Approximate values: calculated results with some random noise added.

For the free energy of segregation to grain boundaries for Ir in Au at 700 K, the approximate r2SCAN meta-GGA value is about -0.1 eV.
What does approximate r2SCAN meta-GGA give for the free energy of segregation to grain boundaries of Sr-doped Cu at 700 K? -1.97 eV.
Result for S-doped Pd at 700 K, approximate r2SCAN meta-GGA level, free energy of segregation to grain boundaries: -1.30 eV.
Property: free energy of segregation to grain boundaries; system: Fe-doped Cu at 450 K; approximate r2SCAN meta-GGA value: about -0.2 eV.
The predicted free energy of segregation to grain boundaries for F-doped Al at 800 K, using approximate r2SCAN meta-GGA, is -0.67 eV.
